Throughout this document, values are a machine-learned model's estimates of what the named functional would produce, not calculations or measurements. Some random noise has been added.

Density functional theory with surrogate r2SCAN puts the interfacial segregation energy for Zr at an interstitial site at an interface site in the Cd (hcp)/Si(111) stack (remark: an idealized interface) at -1.9 eV.
The surrogate r2SCAN+rVV10 impurity-modified work of separation for the Al3Sc(111)/VSi-ended A15-type V3Si(001) interface with an amount of Mn equivalent to 0.45 ML (remark: this method has passed no lab check, and failed one on pairs that react) is 3.48 J/m2.
The entry for the NiAl(110)/HfN(001) (rock salt structure) junction incorporating H impurities at 8.7e14 cm⁻² (remark: not checked against measurements) records the surrogate r2SCAN relaxed separation energy per unit area as 1.1 J/m².
[surrogate HSE06] The interstitial binding energy (relative to the existing neutral cluster and a distant neutral interstitial, positive if bound) for the complex formed when one Cu atom in an interstitial position joins the dopant-decorated vacancy SV in Ge is 3.16 eV.
In surrogate r2SCAN+rVV10, the relaxed separation work associated with an interface holding Al at an areal density of 9.3 nm^-2 between Bi(0001) and Ti2N(111) (anti-rutile structure) (remark: this method has passed no lab check, and failed one on pairs that react) is 1.1 J/m².
For germanium containing the Ru_i defect attached to a vacancy with one As on neighbouring lattice sites (remark: all defects neutral), we find the surrogate HSE06 incremental interstitial binding energy to be 3.7 eV.
